Surrogate-model predictions

At the estimated r²SCAN+rVV10 level, C2/c Y2GeO5(10-1) on Fm-3m BaSe(100) shows a work of separation of 1.1 J/m².